Estimates from a network trained on simulations for possibly hypothetical materials

We ran an ML model of a dielectric-dependent hybrid with spin–orbit coupling on the PbGeO3–Ba0.5Sr0.5HfO3 heterointerface (substrate: NdGaO3(001)) (remark: this method failed a lab check) and found that its valence band offset of PbGeO3 with respect to Ba0.5Sr0.5HfO3 is 1.03 eV.
When the Sr0.5Pb0.5Sn0.75Ti0.25O3–Ca0.5Pb0.5SnO3 heterointerface (substrate: SrTiO3(001)) is calculated with an ML model of a dielectric-dependent hybrid with spin–orbit coupling (remark: this method failed a lab check), the valence band offset of Sr0.5Pb0.5Sn0.75Ti0.25O3 with respect to Ca0.5Pb0.5SnO3 is -0.05 eV.
When the β-Al0.75In0.25GaO3–β-(Al0.375Ga0.625)2O3 heterointerface (substrate: β-In0.25Ga1.75O3(001)) is calculated with an ML model of a dielectric-dependent hybrid with spin–orbit coupling (remark: this method failed a lab check), the valence band offset of β-Al0.75In0.25GaO3 with respect to β-Al0.75Ga1.25O3 is 0.01 eV.
When the PbZr0.5Ti0.5O3–K0.5Na0.5SbO3 heterointerface (substrate: Ba0.5Ca0.5Hf0.75Ge0.25O3(001)) is calculated with an ML model of a dielectric-dependent hybrid with spin–orbit coupling (remark: this method failed a lab check), the valence band offset of PbZr0.5Ti0.5O3 with respect to K0.5Na0.5SbO3 is 1.39 eV.
When the β-Ga2O3–β-Al1.25In0.5Ga0.25O3 heterointerface (substrate: β-Al0.5In0.25Ga1.25O3(010)) is calculated with an ML model of a dielectric-dependent hybrid with spin–orbit coupling (remark: this method failed a lab check), the valence band offset of β-Ga2O3 with respect to β-Al1.25In0.5Ga0.25O3 is 0.15 eV.
When the Ba0.5Sr0.5ZrO3–PbZrO3 heterointerface (substrate: BiScO3(001)) is calculated with an ML model of a dielectric-dependent hybrid with spin–orbit coupling (remark: this method failed a lab check), the valence band offset of Ba0.5Sr0.5ZrO3 with respect to PbZrO3 is -1.28 eV.
When Ca0.5Pb0.5TiO3/LaGaO3 on NdScO3(001) is calculated with an ML model of a dielectric-dependent hybrid with spin–orbit coupling (remark: this method failed a lab check), the valence band offset of Ca0.5Pb0.5TiO3 with respect to LaGaO3 is 1.26 eV.
When the NaSbO3–Ba0.5Pb0.5TiO3 heterointerface (substrate: Ca0.5Pb0.5HfO3(001)) is calculated with an ML model of a dielectric-dependent hybrid with spin–orbit coupling (remark: this method failed a lab check), the valence band offset of NaSbO3 with respect to Ba0.5Pb0.5TiO3 is -1.34 eV.